Estimates, from a fitted model

# ML-estimated formation enthalpy [eV/at.]; ML-estimated shear modulus G [GPa]
Na2WS4, -0.93 8.7
Ca3YH3W3O15, -2.57 32.7
Ce<sub>5</sub>As<sub>3</sub>, -1.25 33.9
Hf(PtSn)<sub>6</sub>, -0.66 46.9
tungsten tetrafluoride, -2.44 23.2
rubidium hexafluorophosphate, -3.00 7.1
Dy<sub>2</sub>Si<sub>2</sub>O<sub>2</sub>, -2.41 69
Ni<sub>5</sub>Bi<sub>2</sub> (P6<sub>3</sub>cm, no. 185), -0.02 41.5